Surrogate-model predictions

Fm-3m NaF(100) on I4/mmm Ca4Sb2O(001) by ML-r²SCAN+rVV10 => W_sep 0.56 J m⁻²